Calculated results with some random noise added

baddeleyite-type HfO2, Nb atom occupying a Hf site next to a Si atom occupying a Hf site by approximate HSE06 => -2/-3 level, VBM-referenced 5.06 eV